Approximate values from a learned model for possibly hypothetical materials

Zn2AuAgSr in Imm2 / ML-DFT-r2SCAN / hydrostatic bulk modulus: 63 GPa
LaSGe in I4/mmm / ML-DFT-r2SCAN / hydrostatic bulk modulus: 71 GPa
Ru2TbBa3O9 in P63/mmc / ML-DFT-r2SCAN / hydrostatic bulk modulus: 129 GPa
Sc25Zn15Si7 in Pc / ML-DFT-r2SCAN / hydrostatic bulk modulus: 82 GPa
RhAl2 in Cmce / ML-DFT-r2SCAN / hydrostatic bulk modulus: 158 GPa
AlAu3Ca4 in Pmm2 / ML-DFT-r2SCAN / hydrostatic bulk modulus: 46 GPa
CaSr2S3 in Immm / ML-r²SCAN+rVV10 / hydrostatic bulk modulus: 56 GPa
InGdCa2O6 in R-3 / ML-DFT-r2SCAN / hydrostatic bulk modulus: 118 GPa
CaV2Co2 in I4/mmm / ML-DFT-r2SCAN / hydrostatic bulk modulus: 101 GPa
C8B10O8P2U in P21/c / ML-r²SCAN+rVV10 / hydrostatic bulk modulus: 44 GPa
Ca2BAsN4 in I-4 / ML-DFT-r2SCAN / hydrostatic bulk modulus: 138 GPa
RhNiCo in P-62m / ML-DFT-r2SCAN / hydrostatic bulk modulus: 227 GPa
ZnNi6Ta in P-6m2 / ML-DFT-r2SCAN / hydrostatic bulk modulus: 221 GPa
Ni5Ga2AlSrBa2 in P42/mmc / ML-DFT-r2SCAN / hydrostatic bulk modulus: 49 GPa
Ir2NiSe4 in Fd-3m / ML-DFT-r2SCAN / hydrostatic bulk modulus: 109 GPa
PdMg5Nd in Cmcm / ML-DFT-r2SCAN / hydrostatic bulk modulus: 49 GPa
FeThSi in Pnma / ML-DFT-r2SCAN / hydrostatic bulk modulus: 90 GPa
GaMnLa3 in C2/m / ML-DFT-r2SCAN / hydrostatic bulk modulus: 36 GPa
Sr4TePI3 in C2 / ML-r²SCAN+rVV10 / hydrostatic bulk modulus: 27 GPa
Rh3Nb3H in Fd-3m / ML-DFT-r2SCAN / hydrostatic bulk modulus: 234 GPa
Sn4Cu3PtY2 in P-4m2 / ML-DFT-r2SCAN / hydrostatic bulk modulus: 94 GPa
Au2Zn5Al15Ba6 in P422 / ML-DFT-r2SCAN / hydrostatic bulk modulus: 53 GPa
CuPt3Y2Ge4 in P-4m2 / ML-DFT-r2SCAN / hydrostatic bulk modulus: 136 GPa
CdErRbTe3 in Cmcm / ML-r²SCAN+rVV10 / hydrostatic bulk modulus: 23 GPa